Estimates, from a fitted model

# ML-estimated electrical resistivity [μΩ cm]; ML-estimated melting point T_m [K]; ML-estimated bulk modulus [GPa]
cubic Mo₀.₀₁₂₅Fe₁.₂₃₇₅Ge (#198) is 240 1227 143
Cr₆Si₆H is 130 1525 171
Mn₂B₂Ir is 100 1763 216
AlFe₃C is 170 1595 187
tetragonal YFe₂Au₂ (#139) is 55 1534 115
Co₇Si₁₆Ni₃ is 33 1485 169
RbNi2Te2 is 170 1132 31.4
Ho₅FePb₃ is 140 1610 67
LaAg₀.₇₈Mg₀.₂₂Sb₂ is 90 1453 63
KTi₄S₃ is 150 1816 83
GdRh₃Si is 110 1829 165
Ce₃In₀.₇As₀.₃O₀.₈₇ is 110 1660 69
TaSnAs is 140 1622 135
PrRh₂CO₂ is 120 1674 154
Sr3Si5 is 80 1460 52
ErPt₂Ge₂ is 58 1664 147
CrPPt is 270 1424 165
ErMgPd₂ is 21 1465 100
ZrPd₂ is 49 1815 151
Cr₁.₆₁Fe₀.₃₉As is 340 1396 116
Lu₂₆In₉Pd₈ is 80 1416 73
Zr₄Mn₂O is 160 1728 137
cubic YNi₂Pb (#225) is 69 1437 100
DyPd₀.₅₉₂Li₀.₁₄₈Bi₁.₇₆ is 80 1297 74
orthorhombic HoNi₂In (#51) is 33 1452 98
SrCrSe₃ is 330 1334 54
Nb₄.₇₇Te₃.₈₅O₀.₁₅ is 220 1763 86
Ba₀.₇EuIn₄Ni₀.₃ is 72 1090 41.5
Cu2Os2S7 is 350 1141 88
Ho₂Fe₄NiGe₂ is 170 1559 119
dysprosium monoselenide is 46 2468 84
hexagonal GdFe₂Ni₂B (#191) is 69 1568 150